Machine-learning estimates, not calculations

{"compound": "zircon-type ZrSiO4", "space_group": "No. 141", "system": "interstitial vanadium diffusion, charge state +1", "method": "surrogate DFT (r2SCAN)", "migration barrier [eV]": 0.7}
{"compound": "rocksalt titanium mononitride", "space_group": "No. 225", "system": "N-vacancy-assisted migration of N-site Al", "method": "surrogate DFT (r2SCAN)", "migration barrier [eV]": 3.82}
{"compound": "polar orthorhombic hafnium dioxide", "space_group": "No. 29", "system": "O-vacancy-assisted migration of O-site P, charge state 0", "method": "surrogate DFT (r2SCAN)", "migration barrier [eV]": 2.23}
{"compound": "hexagonal lanthanum(III) oxide", "space_group": "No. 164", "system": "O-vacancy-assisted migration of O-site C, charge state -2", "method": "estimated hybrid DFT (HSE06)", "migration barrier [eV]": 2.44}
{"compound": "fluorite-type calcium difluoride", "space_group": "No. 225", "system": "interstitial I diffusion, charge state +1", "method": "estimated hybrid DFT (HSE06)", "migration barrier [eV]": 1.19}
{"compound": "ZnS", "space_group": "F-43m", "system": "Sb migration by the vacancy mechanism, zinc-blende, on Zn's site, paired with a vacancy of Zn, charge +1", "method": "surrogate DFT (r2SCAN)", "migration barrier [eV]": 1.92}
{"compound": "4H-carborundum", "space_group": "No. 186", "system": "interstitial Fe diffusion, charge state +3", "method": "surrogate DFT (r2SCAN)", "migration barrier [eV]": 2.56}
{"compound": "zincblende zinc telluride", "space_group": "No. 216", "system": "interstitial Al diffusion, charge state +3", "method": "estimated DFT (r2SCAN)", "migration barrier [eV]": 1.06}
{"compound": "YF3", "space_group": "Pnma", "system": "As migration by the interstitial mechanism, orthorhombic, charge -1", "method": "ML-estimated DFT (r2SCAN)", "migration barrier [eV]": 0.58}
{"compound": "bulk 2H-tungsten(IV) selenide", "space_group": "No. 194", "system": "interstitial Pt diffusion, charge state 0", "method": "estimated DFT (r2SCAN)", "migration barrier [eV]": 1.05}
{"compound": "zincblende zinc(II) selenide", "space_group": "No. 216", "system": "interstitial Fe diffusion, charge state +3", "method": "ML-hybrid DFT (HSE06)", "migration barrier [eV]": 0.79}
{"compound": "GeO2", "space_group": "P42/mnm", "system": "Co migration by the interstitial mechanism, rutile, charge +3", "method": "ML-estimated hybrid DFT (HSE06)", "migration barrier [eV]": 2.06}
{"compound": "rutile stannic oxide", "space_group": "No. 136", "system": "interstitial vanadium diffusion, charge state +5", "method": "surrogate DFT (r2SCAN)", "migration barrier [eV]": 0.65}
{"compound": "SiO2", "space_group": "P3221", "system": "H migration by the interstitial mechanism, α-quartz, charge -1", "method": "ML-estimated DFT (r2SCAN)", "migration barrier [eV]": 0.74}
{"compound": "CdTe", "space_group": "F-43m", "system": "Br migration by the interstitial mechanism, zinc-blende, charge -1", "method": "surrogate hybrid DFT (HSE06)", "migration barrier [eV]": 0.84}
{"compound": "bixbyite indium sesquioxide", "space_group": "No. 206", "system": "interstitial Ru diffusion, charge state +3", "method": "ML-predicted DFT (r2SCAN)", "migration barrier [eV]": 1.72}
{"compound": "WC-type tantalum mononitride", "space_group": "No. 187", "system": "N-vacancy-assisted migration of N-site B", "method": "surrogate DFT (r2SCAN)", "migration barrier [eV]": 4.56}
{"compound": "fcc metallic rhodium", "space_group": "No. 225", "system": "Rh-vacancy-assisted migration of Rh-site S", "method": "ML-estimated DFT (r2SCAN)", "migration barrier [eV]": 1.37}
{"compound": "zincblende gallium(III) phosphide", "space_group": "No. 216", "system": "interstitial Br diffusion, charge state -1", "method": "ML-estimated hybrid DFT (HSE06)", "migration barrier [eV]": 0.91}
{"compound": "rutile titania", "space_group": "No. 136", "system": "interstitial Cr diffusion, charge state +6", "method": "ML-predicted hybrid DFT (HSE06)", "migration barrier [eV]": 1.1}
{"compound": "CoSi2", "space_group": "Fm-3m", "system": "Ga migration by the vacancy mechanism, fluorite-type, on Si's site, paired with a vacancy of Si", "method": "ML-estimated DFT (r2SCAN)", "migration barrier [eV]": 2.05}
{"compound": "ordered zincblende Si0.5Ge0.5", "space_group": "No. 216", "system": "interstitial vanadium diffusion, charge state +1", "method": "estimated DFT (r2SCAN)", "migration barrier [eV]": 0.99}
{"compound": "BAs", "space_group": "F-43m", "system": "H migration by the interstitial mechanism, zinc-blende, charge -1", "method": "ML-estimated DFT (r2SCAN)", "migration barrier [eV]": 1.12}
{"compound": "bulk 2H-molybdenum(IV) sulfide", "space_group": "No. 194", "system": "interstitial Bi diffusion, charge state -1", "method": "ML-hybrid DFT (HSE06)", "migration barrier [eV]": 1.22}